# Output of a DFT surrogate for possibly hypothetical materials

When Cl on O's site in Cs3BiO3 in P213 is calculated with ML-hybrid DFT (HSE06) (remark: further charges may be stable), the donor level (+1/0) above Ev is 2.5 eV.
We ran ML-hybrid DFT (HSE06) on substitutional Cr on the Ta site in AuO4Ta in C2/c (remark: further charges may be stable) and found that its donor level (+1/0) above Ev is 0.6 eV.
We ran ML-r2SCAN+rVV10 with HSE06 band edges on an As vacancy in AsHoSeSr in R3m (remark: further charges may be stable; 4f levels left out) and found that its donor level (+1/0) above Ev is 1.2 eV.
When substitutional Cl on the O site in Ba2OTe in P4/nmm is calculated with ML-hybrid DFT (HSE06) (remark: further charges may be stable), the donor level (+1/0) above Ev is 2.6 eV.
We ran ML-r2SCAN+rVV10 with HSE06 band edges on an As vacancy in As9AuK2Os2Si8 in P-1 (remark: further charges may be stable) and found that its donor level (+1/0) above Ev is 0.5 eV.
We ran ML-r2SCAN with HSE06 band edges on Mn on Mg's site in Mg2SeS in P3m1 (remark: further charges may be stable) and found that its donor level (+1/0) above Ev is 0.5 eV.
When Ba on Ag's site in AgInZnSiTe4 in P-3 is calculated with ML-r2SCAN+rVV10 with HSE06 band edges (remark: further charges may be stable), the donor level (+1/0) above Ev is 1.1 eV.
When As on O's site in PdS2O5 in C2/c is calculated with ML-hybrid DFT (HSE06) (remark: further charges may be stable), the donor level (+1/0) above Ev is 0.9 eV.
We ran ML-r2SCAN with HSE06 band edges on interstitial Te in ordered Ba4Ga2Te1.75S5.25 in C2/c (remark: further charges may be stable) and found that its donor level (+1/0) above Ev is 0.5 eV.
We ran ML-r2SCAN with HSE06 band edges on interstitial Hf in AuHfIn in F-43m (remark: further charges may be stable) and found that its donor level (+1/0) above Ev is 0.5 eV.
We ran ML-hybrid DFT (HSE06) on substitutional P on the S site in CdCuRbS2 in P2_12_12_1 (remark: further charges may be stable) and found that its donor level (+1/0) above Ev is 0.4 eV.
When substitutional Ta on the Mg site in MgS3Zn2 in Imm2 is calculated with ML-r2SCAN with HSE06 band edges (remark: further charges may be stable), the donor level (+1/0) above Ev is 2.7 eV.
When substitutional Gd on the Na site in ClF6Na3Sn2 in R-3c is calculated with ML-r2SCAN with HSE06 band edges (remark: further charges may be stable; 4f levels left out), the donor level (+1/0) above Ev is 3.2 eV.
When a Sb vacancy in CdSb2 in P4_32_12 is calculated with ML-hybrid DFT (HSE06) (remark: further charges may be stable), the donor level (+1/0) above Ev is 0.5 eV.
We ran ML-DD-RSH-CAM on O vacancy in La2ZrO5 in C2/m (remark: further charges may be stable) and found that its donor level (+1/0) above Ev is 5.4 eV.
When interstitial H in MoTe2 in R3m is calculated with ML-r2SCAN+rVV10 with HSE06 band edges (remark: further charges may be stable), the donor level (+1/0) above Ev is 1.0 eV.